Learned estimates of DFT results for known or invented materials (not simulated directly)

Within ML-DFT-r2SCAN, Ca7 Cs1 F1 O31 W8 [P1, no. 1] is found to have a predicted energy gap of 4.52 eV. Within ML-DFT-HSE06, Ba2SrS3 [P-3m1] is found to have a predicted energy gap of 3.16 eV. As2 Cr1 Cu1 S6 [C2/c, no. 15] was studied in ML-r²SCAN+rVV10, where its rigidity modulus equals 18.8 GPa. Within ML-r²SCAN+rVV10, Br1 Cl2 O2 S1 Tb3 [I-4m2, no. 119] is found to have a rigidity modulus of 33.5 GPa. cubic KZnF3(110) on an orthorhombic Si2CN4(100) substrate was studied in ML-r²SCAN+rVV10 with HSE06 band edges, where its valence-band edge of the film above that of the substrate equals -1.83 eV. Be1 Ir1 Zr1 (10-14) [P6_3/mmc, no. 194] was studied in ML-DFT-r2SCAN, where its electron work function equals 4.10 eV. Cd2 Mg1 Se3 [Imm2, no. 44] was studied in ML-DD-r²SCANH with spin-orbit coupling, where its predicted energy gap equals 2.61 eV. Within an ML model of a learned potential, a-S-As-Sb-Ga (34 at.% As, 21 at.% Sb and 8 at.% Ga, balance S) is found to have a volumetric mass density of 4.32 g cm⁻³. Within ML-DFT-r2SCAN, amorphous SiO2/HfO2 with a mixed-oxide dipole layer (75% Ca, 25% W) (remark: a learned potential made the glass; this method failed a lab check; the HfO2 is largely crystalline) is found to have a change in threshold voltage of -0.674 V. Within ML-r²SCAN+rVV10, the (010) surface of Ga2Tl2GeTe4 [Fmm2] is found to have a specific surface energy of 0.32 J/m2. Ba6 Ca1 Mo1 Nb2 O15 [P-3m1, no. 164] was studied in ML-r²SCAN and r²SCAN+rVV10, where its ε_∞ equals 4.40. Within ML-HSE06 with spin–orbit coupling, the interface of In0.1875Al0.625Ga0.1875As with ZnTe on CdS0.125Se0.875(001) (remark: this method failed a lab check) is found to have a valence-band edge of the first layer above that of the second layer of -0.03 eV. the NbSe2/ML SnSe contact was studied in ML-r²SCAN+rVV10 with HSE06 band edges (remark: this method failed a lab check), where its n-type SBH equals 1.55 eV. Ca6Ti3W5Sb14 [P-3m1] was studied in ML-DFT-r2SCAN, where its bulk modulus K equals 69 GPa. Within ML-DFT-HSE06, Bi2 Mg1 Se4 [R-3m, no. 166] is found to have a predicted energy gap of 1.19 eV. Within ML-DFT-r2SCAN, CsH2 [C2/m] (remark: without LO-TO splitting) is found to have a highest-frequency Γ mode without LO–TO splitting of 1951 cm^-1. Se1 Si1 [Pmma, no. 51] was studied in ML-r²SCAN+rVV10, where its formation energy from the elements equals -0.32 eV atom⁻¹. amorphous aluminum hafnium zirconium yttrium oxide (Hf/(Al+Hf+Zr+Y) = 0.29, Zr/(Al+Hf+Zr+Y) = 0.21, Y/(Al+Hf+Zr+Y) = 0.15) was studied in ML-r²SCAN+rVV10 (remark: a learned potential made the glass), where its formation energy relative to the pure elements equals -3.58 eV atom⁻¹. Ca3 Cs1 F10 Sc1 [Ima2, no. 46] was studied in ML-DFT-r2SCAN, where its predicted energy gap equals 7.06 eV. a cubic SrS(100)/cubic InAs(110) stack was studied in ML-r²SCAN+rVV10 (remark: this method failed a lab check), where its ideal work of separation equals 0.38 J/m2. Bi2 Te6 Th6 Tl1 [P4_2mc, no. 105] was studied in ML-DFT-r2SCAN, where its bulk modulus K equals 66 GPa. Within ML-r²SCAN+rVV10, Te2 Tl1 Y1 [R-3m, no. 166] is found to have a conduction-band effective mass of 0.64 mₑ. Within ML-DFT-HSE06, Ga(HF2)F2 [Cc] is found to have an ε_∞ of 2.07. Within ML-r²SCAN+rVV10 with HSE06 band edges, P4/mmm TiAlN2(001) [rock salt (100)] on C2/c Ta2O5(111) (remark: this method failed a lab check) is found to have an n-type SBH of 0.43 eV. La2 Se4 Zn1 [Fd-3m, no. 227] was studied in ML-r²SCAN+rVV10, where its r2SCAN-BTE orientationally averaged lattice thermal conductivity at 300 K in the isotopically pure limit equals 2.12 W m-1 K-1. Within ML-DFT-r2SCAN, WOsPt [I4mm] is found to have a predicted energy gap of 0.00 eV. B1 Co4 Pr1 [P6/mmm, no. 191] was studied in ML-DFT-r2SCAN, where its plasma frequency ω_p equals 3.02 eV. Within ML-r²SCAN+rVV10, Pb2 Pt3 Sb1 [P6_3/mmc, no. 194] is found to have a rigidity modulus of 37.1 GPa. Within ML-DD-r²SCANH with spin-orbit coupling, F6 Sr1 Ti1 [R-3, no. 148] is found to have a predicted energy gap of 10.64 eV. Within ML-DFT-r2SCAN, Al2O3 with a Ta3Sr metal gate, interfacial oxygen 4.5 nm⁻² (remark: a learned potential made the glass; this method failed a lab check) is found to have an effective work function of 3.19 eV. Within ML-r²SCAN+rVV10, Br21 Ce2 In1 Rb2 [Pca2_1, no. 29] is found to have a conduction-band effective mass of 41 mₑ. Within ML-DFT-r2SCAN, Zr5Zn4P [P4/mmm] is found to have a predicted energy gap of 0.00 eV.